# Approximate values from a learned model for materials that may not exist

At the ML-r2SCAN with HSE06 band edges level, the Te_{P} defect in Sr4GeP4 (P4_2/nmc, tetragonal) (remark: further charges may be stable) shows an ε(0/+) − E_v of 0.9 eV. At the ML-HSE06 hybrid DFT level, the S_{Cl} defect in MgSbO2Cl (P2_1/m, monoclinic) (remark: further charges may be stable) shows an ε(0/+) − E_v of 0.8 eV. At the ML-r2SCAN+rVV10 with HSE06 band edges level, Sn vacancy in Sn2SiTe6 (C2/c) (remark: further charges may be stable) shows an ε(0/+) − E_v of 0.1 eV. At the ML-DD-RSH-CAM level, the V_{N} defect in SrWSiN4 (P1, triclinic) (remark: further charges may be stable) shows an ε(0/+) − E_v of 3.1 eV.